Machine-learning estimates, not calculations

Compound, Case, Functional, Remark, Transition level above valence band (-1/-2) [eV]
monoclinic HfO2, Nb on Hf's site next to P on Hf's site, ML-HSE06, shallow levels aren't counted, 4.68